Surrogate-model predictions

Crystal	Case	Method	Remark	Location of ε(-2/-4) above the valence band edge [eV]
monoclinic ZrO2	S_O-V_Zr pair	surrogate HSE06	shallow levels aren't counted	3.21